{"compound": "K2Ba2Sn11Te17", "space_group": "C2", "method": "ML-r2SCAN+rVV10", "hole mass [m_e]": 1.2}
{"compound": "Ba1 Ce1 Cr1 N4", "space_group": "P21/m", "method": "ML-DFT (r2SCAN)", "hole mass [m_e]": 2.9}